## W (110)–LiYF4 (112) interface
ML-r2SCAN+rVV10 with HSE06 band edges results
Ec − EF at the interface: 3.92 eV